Crystal; Symmetry; Functional; Remark; Predicted band gap [eV]
Ba6Pr2Co4Mo3O22; Fmmm, No. 69; ML-DFT-HSE06; 4f levels left out; 2.19
Sn4PtTe2S; P2/m, No. 10; ML-DFT-HSE06; -; 0.00
NdTeO4; P2/c, No. 13; ML-HSE06+D3; 4f levels left out; 1.75
La4SbNO2; Cmcm, No. 63; ML-DFT-HSE06; -; 0.00